Estimates for ideal, clean interfaces

Formula & Theory & Remark & Work of separation [J/m²] \\
\hline
Fm-3m LaBi(100) on Cmc21 Sr2Nb2O7(010) & ML-estimated r2SCAN+rVV10 & this method failed a lab check: work of separation & 0.6 \\
Fm-3m TiC(100) on F-43m ScPdSb(110) & ML-estimated r2SCAN+rVV10 & this method failed a lab check: work of separation & 1.7 \\